Neural-network predictions for real and hypothetical materials (not calculations)

CaF2 [Fm-3m], Mn on Ca's site
functional: ML-DFT (r2SCAN)
remark: further charges may be stable
transition level above valence band (0/-1): 8.13 eV

fcc elemental silver, Al at infinite dilution
functional: ML-DFT (r2SCAN)
heat of solution from its element: -0.16 eV

Ta2O5/La2O3-doped HfO2 glass (14.2 mol% Ta2O5 and 9.3 mol% La2O3)
functional: ML-r2SCAN with HSE06's shift
remark: a learned potential made the glass; this method failed a lab check
estimated Tauc gap: 5.07 eV

orthorhombic Cl2OTe(010) surface [Imm2, No. 44]
functional: ML-r2SCAN+rVV10
ionization potential: 7.58 eV

scheelite calcium tungsten oxide
functional: ML-hybrid DFT (HSE06)
static permittivity: 10.4

orthorhombic CrSe3Tm [Pnma, No. 62]
functional: ML-hybrid DFT (HSE06)
remark: 4f levels left out
estimated band gap: 0.79 eV

triclinic S4SrTe4Zn7 [P1, No. 1], at 300 K
functional: ML-r2SCAN+rVV10
isotopically pure lattice thermal conductivity: 2.33 W/(m K)

tetragonal Cu2GaMnSe4 [I-42m, No. 121]
functional: ML-DFT (r2SCAN)
shear modulus: 19.1 GPa